Machine-learning estimates, not calculations

{"formula": "beta-Ga2O3", "sg": "C2/m", "case": "interstitial K paired with the Fe_i defect at nearest-neighbour distance", "xc": "ML-HSE06", "pair binding energy at total charge +3 [eV]": -0.56}
{"formula": "BN", "sg": "F-43m", "case": "nearest-neighbour configuration of the C_N substitutional defect and Ca on the B sublattice", "xc": "ML-estimated HSE06", "stabilization energy of the pair in C_N(0) + Ca_B(+1) → C_N–Ca_B(+1) [eV]": 1.75}
{"formula": "α-Al2O3", "case": "As_O substitutional defect and Se occupying one O site on neighbouring sites", "xc": "ML-predicted HSE06", "binding energy for all-neutral constituents [eV]": 0.71}
{"formula": "hexagonal La2O3", "case": "Hf_La-Ti_La pair", "xc": "ML-predicted HSE06", "pair binding energy at total charge -2 [eV]": 0.3}
{"formula": "4H-SiC", "sg": "P63mc", "case": "As on C's site next to Sb on Si's site", "xc": "ML-estimated HSE06", "remark": "shallow levels aren't counted", "thermodynamic +2/+1 level above the valence band [eV]": 2.78}
{"formula": "alpha-quartz SiO2", "sg": "P3221", "case": "Cd_Si-F_O complex", "xc": "ML-estimated HSE06", "neutral-state association energy [eV]": 6.6}
{"formula": "rhombohedral perovskite LaAlO3", "case": "Li interstitial directly beside the Si-on-La substitution", "xc": "surrogate HSE06", "binding energy of the complex formed via Si_La(-1) + Li_i(+1) → Si_La–Li_i(0) [eV]": 0.93}
{"formula": "C", "sg": "Fd-3m", "case": "Be on C's site next to interstitial Na", "xc": "estimated HSE06", "binding energy of the neutral pair [eV]": 6.55}